interface of KTaxSb1−xO3 (x = 0.5) with BaxPb1−xHfO3 (x = 0.5) on a (001) SrZrO3 substrate by an ML model of a dielectric-dependent hybrid+SOC (remark: this method failed a lab check) -> electron barrier from the first layer into the second 0.6 eV
As4 Li6 Mg3 (space group P-3m1, No. 164) by ML-hybrid DFT (HSE06) -> estimated band gap 1.8 eV